# Estimates from a network trained on simulations for possibly hypothetical materials (not simulated directly)

We ran ML-HSE06 with spin–orbit coupling on an In$_x$Al$_{1-x}$As (x = 0.6875)/InP heterostructure, pseudomorphic on In$_{0.0625}$Ga$_{0.9375}$As(001) (remark: this method failed a lab check) and found that its hole barrier from the first layer into the second layer is 0.39 eV.

We ran ML-HSE06 with spin–orbit coupling on GaAs0.375P0.25Sb0.375/Zn0.5625Cd0.4375S on GaSb(110) (remark: this method failed a lab check) and found that its hole barrier from the first layer into the second layer is 1.43 eV.

When a GaAs$_{1-x}$P$_x$ (x = 0.75)/ZnSe$_{1-x}$Te$_x$ (x = 0.125) heterostructure, pseudomorphic on Ge(001) is calculated with ML-HSE06 with spin–orbit coupling (remark: this method failed a lab check), the hole barrier from the first layer into the second layer is 0.45 eV.

We ran ML-HSE06 with spin–orbit coupling on a Si$_{1-x}$Ge$_x$ (x = 0.28125)/Si$_{1-x}$Sn$_x$ (x = 0.03125) heterostructure, pseudomorphic on Si$_{0.375}$Ge$_{0.625}$(001) (remark: this method failed a lab check) and found that its hole barrier from the first layer into the second layer is 0.10 eV.

When an Al$_{0.6875}$Ga$_{0.3125}$As$_{0.75}$P$_{0.25}$/In$_{0.5}$Ga$_{0.5}$As$_{0.125}$P$_{0.875}$ heterostructure, pseudomorphic on GaAs(001) is calculated with ML-HSE06 with spin–orbit coupling (remark: this method failed a lab check), the hole barrier from the first layer into the second layer is -0.08 eV.

When AlAs0.5625P0.4375/InAs0.4375P0.5625 on InP(001) is calculated with ML-HSE06 with spin–orbit coupling (remark: this method failed a lab check), the hole barrier from the first layer into the second layer is -0.30 eV.

When an AlAs$_{1-x}$P$_x$ (x = 0.75)/In$_{0.125}$Al$_{0.4375}$Ga$_{0.4375}$As heterostructure, pseudomorphic on InP(001) is calculated with ML-HSE06 with spin–orbit coupling (remark: this method failed a lab check), the hole barrier from the first layer into the second layer is -0.43 eV.

We ran ML-HSE06 with spin–orbit coupling on In0.4375Ga0.5625As0.625P0.375/AlAs0.5625P0.4375 on GaAs(001) (remark: this method failed a lab check) and found that its hole barrier from the first layer into the second layer is 0.66 eV.